## Sn3Zr2Ni2 (C2/c, #15)
ML-r²SCAN results
bulk modulus B: 115 GPa